# Learned estimates of DFT results for known or invented materials (not calculations)

Calculations on In0.875Ga0.125As/In0.0625Ga0.9375As on AlAs0.4375Sb0.5625(001) with ML-HSE06 + SOC (remark: this method failed a lab check) yield a ΔE_v (In0.875Ga0.125As relative to In0.0625Ga0.9375As) of -0.13 eV.
With ML-HSE06 + SOC, we obtain for the ZnxCd1−xSe (x = 0.4375)/InAs1−xPx (x = 0.8125) heterojunction, strained to GaSb (110) (remark: this method failed a lab check) a ΔE_v (Zn0.4375Cd0.5625Se relative to InAs0.1875P0.8125) of -0.52 eV.
With ML-HSE06 + SOC, we obtain for the In0.3125Ga0.6875As0.4375P0.125Sb0.4375/AlSb heterojunction, strained to In0.25Al0.75As (001) (remark: this method failed a lab check) a ΔE_v (In0.3125Ga0.6875As0.4375P0.125Sb0.4375 relative to AlSb) of -0.02 eV.
Calculations on the ZnO/InxGa1−xN (x = 0.125) heterojunction, strained to Al0.5Ga0.5N (0001) with ML-HSE06 + SOC (remark: this method failed a lab check) yield a ΔE_v (ZnO relative to In0.125Ga0.875N) of -0.06 eV.
Calculations on the InxGa1−xSb (x = 0.6875)/In0.3125Al0.375Ga0.3125Sb heterojunction, strained to GaSb (001) with ML-HSE06 + SOC (remark: this method failed a lab check) yield a ΔE_v (In0.6875Ga0.3125Sb relative to In0.3125Al0.375Ga0.3125Sb) of 0.26 eV.
With ML-HSE06 + SOC, we obtain for In0.375Ga0.625As/AlAs on InP(110) (remark: this method failed a lab check) a ΔE_v (In0.375Ga0.625As relative to AlAs) of 0.45 eV.
With ML-HSE06 + SOC, we obtain for the Ge/In0.25Al0.1875Ga0.5625As0.25Sb0.75 heterojunction, strained to InP (001) (remark: this method failed a lab check) a ΔE_v (Ge relative to In0.25Al0.1875Ga0.5625As0.25Sb0.75) of 0.05 eV.
With ML-HSE06 + SOC, we obtain for the AlAs1−xPx (x = 0.4375)/MgS1−xSex (x = 0.3125) heterojunction, strained to AlAs (001) (remark: this method failed a lab check) a ΔE_v (AlAs0.5625P0.4375 relative to MgS0.6875Se0.3125) of 1.69 eV.
Calculations on the Al0.0625Ga0.9375As0.1875P0.8125/AlxGa1−xAs (x = 0.1875) heterojunction, strained to GaP (001) with ML-HSE06 + SOC (remark: this method failed a lab check) yield a ΔE_v (Al0.0625Ga0.9375As0.1875P0.8125 relative to Al0.1875Ga0.8125As) of -0.48 eV.
Calculations on the MgSe/In0.1875Al0.8125As0.25Sb0.75 heterojunction, strained to InP (001) with ML-HSE06 + SOC (remark: this method failed a lab check) yield a ΔE_v (MgSe relative to In0.1875Al0.8125As0.25Sb0.75) of -2.32 eV.
Calculations on the GaSb/Hg0.5Mg0.5S0.25Se0.4375Te0.3125 heterojunction, strained to In0.4375Al0.5625As (001) with ML-HSE06 + SOC (remark: this method failed a lab check) yield a ΔE_v (GaSb relative to Hg0.5Mg0.5S0.25Se0.4375Te0.3125) of 1.23 eV.
Calculations on the GaN/Mg0.0625Cd0.0625Zn0.875O heterojunction, strained to AlN (0001) with ML-HSE06 + SOC (remark: this method failed a lab check) yield a ΔE_v (GaN relative to Mg0.0625Cd0.0625Zn0.875O) of -0.11 eV.
With ML-HSE06 + SOC, we obtain for the Al0.4375Ga0.5625As0.5Sb0.5/AlxGa1−xAs (x = 0.1875) heterojunction, strained to InP (001) (remark: this method failed a lab check) a ΔE_v (Al0.4375Ga0.5625As0.5Sb0.5 relative to Al0.1875Ga0.8125As) of 0.13 eV.
Calculations on the GaAs/ZnxMg1−xS (x = 0.875) heterojunction, strained to GaAs (110) with ML-HSE06 + SOC (remark: this method failed a lab check) yield a ΔE_v (GaAs relative to Zn0.875Mg0.125S) of 1.56 eV.
Calculations on GaAs0.8125P0.1875/Si0.6875Ga0.3125 on Si0.5Ge0.5(001) with ML-HSE06 + SOC (remark: this method failed a lab check) yield a ΔE_v (GaAs0.8125P0.1875 relative to Si0.6875Ga0.3125) of 0.02 eV.
Calculations on the InxGa1−xAs (x = 0.5625)/InxGa1−xP (x = 0.9375) heterojunction, strained to AlAs0.6875P0.3125 (001) with ML-HSE06 + SOC (remark: this method failed a lab check) yield a ΔE_v (In0.5625Ga0.4375As relative to In0.9375Ga0.0625P) of 0.53 eV.
Calculations on the Hg0.0625Cd0.1875Mg0.75Se/InP heterojunction, strained to InP (001) with ML-HSE06 + SOC (remark: this method failed a lab check) yield a ΔE_v (Hg0.0625Cd0.1875Mg0.75Se relative to InP) of -0.89 eV.
Calculations on ZnO/Al0.75Ga0.25N on GaN(0001) with ML-HSE06 + SOC (remark: this method failed a lab check) yield a ΔE_v (ZnO relative to Al0.75Ga0.25N) of 0.53 eV.
Calculations on In0.25Ga0.75As/InAs on AlSb(110) with ML-HSE06 + SOC (remark: this method failed a lab check) yield a ΔE_v (In0.25Ga0.75As relative to InAs) of 0.23 eV.
Calculations on the GaAs1−xPx (x = 0.375)/Si1−xGex (x = 0.5625) heterojunction, strained to Ge0.875Sn0.125 (001) with ML-HSE06 + SOC (remark: this method failed a lab check) yield a ΔE_v (GaAs0.625P0.375 relative to Si0.4375Ge0.5625) of -0.30 eV.
Calculations on the Zn0.5Mg0.5Se0.75Te0.25/MgS heterojunction, strained to InP (001) with ML-HSE06 + SOC (remark: this method failed a lab check) yield a ΔE_v (Zn0.5Mg0.5Se0.75Te0.25 relative to MgS) of 1.52 eV.
Calculations on the AlxGa1−xN (x = 0.4375)/MgxZn1−xO (x = 0.375) heterojunction, strained to GaN (10−10) with ML-HSE06 + SOC (remark: this method failed a lab check) yield a ΔE_v (Al0.4375Ga0.5625N relative to Mg0.375Zn0.625O) of 0.04 eV.
Calculations on the AlxGa1−xAs (x = 0.1875)/InxAl1−xP (x = 0.125) heterojunction, strained to In0.25Ga0.75As (001) with ML-HSE06 + SOC (remark: this method failed a lab check) yield a ΔE_v (Al0.1875Ga0.8125As relative to In0.125Al0.875P) of 0.69 eV.
Calculations on the AlAs/ZnTe heterojunction, strained to GaSb (110) with ML-HSE06 + SOC (remark: this method failed a lab check) yield a ΔE_v (AlAs relative to ZnTe) of -0.10 eV.
With ML-HSE06 + SOC, we obtain for the Si1−xGex (x = 0.84375)/Si0.28125Ge0.65625Sn0.0625 heterojunction, strained to Si0.875Sn0.125 (110) (remark: this method failed a lab check) a ΔE_v (Si0.15625Ge0.84375 relative to Si0.28125Ge0.65625Sn0.0625) of -0.01 eV.
Calculations on the CdS1−xTex (x = 0.125)/GaAs1−xPx (x = 0.0625) heterojunction, strained to Zn0.25Cd0.75Se (001) with ML-HSE06 + SOC (remark: this method failed a lab check) yield a ΔE_v (CdS0.875Te0.125 relative to GaAs0.9375P0.0625) of -1.08 eV.
With ML-HSE06 + SOC, we obtain for GaSb/InAs0.25P0.5Sb0.25 on GaSb(001) (remark: this method failed a lab check) a ΔE_v (GaSb relative to InAs0.25P0.5Sb0.25) of 0.48 eV.
Calculations on the GaAs1−xSbx (x = 0.5)/GaAs1−xSbx (x = 0.3125) heterojunction, strained to InP (001) with ML-HSE06 + SOC (remark: this method failed a lab check) yield a ΔE_v (GaAs0.5Sb0.5 relative to GaAs0.6875Sb0.3125) of 0.04 eV.
With ML-HSE06 + SOC, we obtain for AlAs/InP0.8125Sb0.1875 on InP(001) (remark: this method failed a lab check) a ΔE_v (AlAs relative to InP0.8125Sb0.1875) of -0.43 eV.
Calculations on the CdS1−xTex (x = 0.0625)/In0.25Ga0.75As0.625Sb0.375 heterojunction, strained to GaSb (001) with ML-HSE06 + SOC (remark: this method failed a lab check) yield a ΔE_v (CdS0.9375Te0.0625 relative to In0.25Ga0.75As0.625Sb0.375) of -1.35 eV.
Calculations on the InAs1−xPx (x = 0.75)/HgxMg1−xS (x = 0.5625) heterojunction, strained to InP (110) with ML-HSE06 + SOC (remark: this method failed a lab check) yield a ΔE_v (InAs0.25P0.75 relative to Hg0.5625Mg0.4375S) of 0.90 eV.
Calculations on the Ge/In0.8125Ga0.1875As0.375P0.625 heterojunction, strained to InAs (110) with ML-HSE06 + SOC (remark: this method failed a lab check) yield a ΔE_v (Ge relative to In0.8125Ga0.1875As0.375P0.625) of 0.80 eV.